{"compound": "orthorhombic lanthanum magnesium nickel silicide La2Mg3Ni2Si", "space_group": "Cmcm, #63", "method": "ML-r2SCAN", "DOS(E_F) [per eV per atom]": 0.535}
{"compound": "La2MnCo2Ge4", "space_group": "Imma", "method": "ML-r2SCAN", "DOS(E_F) [per eV per atom]": 0.464}
{"compound": "orthorhombic tin palladium germanide Sn2Pd5Ge4", "space_group": "Fmmm, #69", "method": "ML-r2SCAN", "DOS(E_F) [per eV per atom]": 0.373}
{"compound": "Pt6InBi", "space_group": "P4/mmm", "method": "ML-r2SCAN", "DOS(E_F) [per eV per atom]": 0.358}
{"compound": "monoclinic iron cobalt arsenide FeCo7As8", "space_group": "Cm, #8", "method": "ML-r2SCAN", "DOS(E_F) [per eV per atom]": 0.292}
{"compound": "orthorhombic Ca-Ni-Ga-Al compound CaNiGa2Al2", "space_group": "Cmcm, #63", "method": "ML-r2SCAN", "DOS(E_F) [per eV per atom]": 0.239}
{"compound": "Li2Sc2Ta3Al6Te3", "space_group": "P1", "method": "ML-r2SCAN", "DOS(E_F) [per eV per atom]": 0.313}
{"compound": "monoclinic AsN2Se2", "space_group": "C2/m, #12", "method": "ML-r²SCAN+rVV10", "DOS(E_F) [per eV per atom]": 0.385}
{"compound": "monoclinic Mg-Au-Zn compound Mg2AuZn3", "space_group": "P2/m, #10", "method": "ML-r2SCAN", "DOS(E_F) [per eV per atom]": 0.242}
{"compound": "Sr2Pb3Bi4", "space_group": "Cmme", "method": "ML-r²SCAN+rVV10", "DOS(E_F) [per eV per atom]": 0.471}
{"compound": "hexagonal Ti5Mn4Al3Ga2IrW2", "space_group": "P-6m2, #187", "method": "ML-r2SCAN", "DOS(E_F) [per eV per atom]": 0.539}
{"compound": "orthorhombic erbium tin carbide Er3SnC", "space_group": "Cmcm, #63", "method": "ML-r2SCAN", "DOS(E_F) [per eV per atom]": 0.386}
{"compound": "trigonal lanthanum niobium indium carbide LaNb3In2C2", "space_group": "P3m1, #156", "method": "ML-r2SCAN", "DOS(E_F) [per eV per atom]": 0.418}
{"compound": "monoclinic Sr3La6Mg4In2S3", "space_group": "Pm, #6", "method": "ML-r2SCAN", "DOS(E_F) [per eV per atom]": 0.573}
{"compound": "monoclinic CrFe2SbC", "space_group": "C2/m, #12", "method": "ML-r2SCAN", "DOS(E_F) [per eV per atom]": 0.392}
{"compound": "cubic Y-Cu-Zn compound Y4CuZn3", "space_group": "Im-3m, #229", "method": "ML-r2SCAN", "DOS(E_F) [per eV per atom]": 0.82}